Rough figures, taken from calculations and perturbed at random

polar orthorhombic hafnium oxide, interstitial manganese (Mn_i) diffusion, q=0, unpaired electrons: 1
functional: approximate DFT (r2SCAN)
remark: If the spin changes on the way, to 3 unpaired electrons, the barrier in r2SCAN could be as low as 1.61 eV; If the spin changes on the way, to 3 unpaired electrons, the barrier in HSE06 could be as low as 1.47 eV
migration barrier (along [0 0 1]): 2.07 eV

β-Ga2O3 (space group C2/m), Li on Ga's site next to S on O's site
functional: approximate hybrid DFT (HSE06)
binding energy (positive if they attract) (Li_Ga(-2) + S_O(+2) → Li_Ga–S_O(0)): 2.68 eV

hexagonal boron nitride, boron–magnesium complex (B_N–Mg_B)
functional: approximate hybrid DFT (HSE06)
remark: B_N–Mg_B(-3) has rearranged away from the named sites; B_N–Mg_B(-3) may not be converged
binding energy (positive if they attract) (B_N(-2) + Mg_B(-1) → B_N–Mg_B(-3)): -0.07 eV

alpha-quartz silica (space group P3_221), germanium–phosphorus complex (Ge_Si–P_Si)
functional: approximate hybrid DFT (HSE06)
remark: the host may rearrange around Ge_Si–P_Si(-1)
binding energy (positive if they attract) (Ge_Si(0) + P_Si(-1) → Ge_Si–P_Si(-1)): 0.54 eV